Output of a DFT surrogate for materials that may not exist (not simulated directly)

At the ML-HSE06 level, tetragonal Zn3Co2Ni3F16 in P42nm shows an ε_∞ of 2.38.
At the ML-r²SCAN level, monoclinic Na2Li6Np4CdTe2Se12 in C2/m shows an ε_∞ (r2SCAN) of 7.81.
At the ML-r²SCAN level, LaAl3O6 in C2/c shows an ε_∞ (r2SCAN) of 3.16.
According to ML-r2SCAN and HSE06, MnTe in P63mc has an ε_∞ of 5.95.
At the ML-r2SCAN0 level, Sr2Al6O11 in Pnnm shows an ε_∞ of 2.71.
At the ML-r²SCAN level, AlRhZrO5 in Pc shows an ε_∞ of 5.78.
According to ML-r2SCAN and r2SCAN+rVV10, tetragonal La2Te3 in I41md has an ε_∞ of 9.4.
According to ML-r²SCAN, cubic Sr4Co6O13 in I-43m has an ε_∞ of 4.78.
At the ML-HSE06 level, trigonal SrLaInO4 in P-31m shows an ε_∞ of 3.69.
At the ML-r2SCANh level, triclinic Bi2O2(SO3) in P1 shows an ε_∞ of 4.82.
According to ML-r²SCAN, monoclinic Ca3Al2P4 in C2/c has an ε_∞ of 7.59.
At the ML-HSE06, on the structure from r2SCAN level, orthorhombic Gd2ZrO5 in Cmcm shows an ε_∞ of 3.55.
According to ML-r²SCAN, KCN2H in Pbcm has an ε_∞ of 2.51.
At the ML-r²SCAN level, rhombohedral SrCeO3 in R-3 shows an ε_∞ (r2SCAN) of 4.21.
According to ML-r²SCAN, PbPo in Fm-3m has an ε_∞ (r2SCAN) of 31.2.
At the ML-r2SCAN and r2SCAN+rVV10 level, orthorhombic K2MnSe2 in Ibam shows an ε_∞ of 3.88.
According to ML-HSE06, monoclinic Ba7SrNb4Al4O24 in C2/m has an ε_∞ of 4.29.
According to ML-r²SCAN, orthorhombic Cs2BaCaH6 in Cmmm has an ε_∞ of 3.19.
According to ML-r²SCAN, tetragonal Zn3Sn2S7 in P-421m has an ε_∞ of 5.70.
At the ML-r2SCAN and HSE06 level, BaAg(CO3)2 in C2/c shows an ε_∞ of 4.69.
At the ML-HSE06 level, Tb3Fe3Mo6O19 in P-42m shows an ε_∞ of 6.13.
According to ML-r²SCAN, monoclinic K2YReN4 in Pc has an ε_∞ (r2SCAN) of 4.36.
According to ML-r²SCAN, Ba4Tb2Cd3S10 in P-42c has an ε_∞ (r2SCAN) of 5.46.
At the ML-HSE06 level, triclinic Ca3MoO3 in P-1 shows an ε_∞ of 6.26.